Compound	Space group	Case	Method	Remark	Result
Mg0.6Hf0.4O1.4–Ge interface	-	-	ML-r2SCAN with hybrid band edges	a learned potential made the glass; this method failed a lab check	conduction band offset (Mg0.6Hf0.4O1.4 minus Ge) 2.75 eV
BaAuSn2	No. 63	(111)-oriented surface	ML-r2SCAN	-	work function Φ 3.55 eV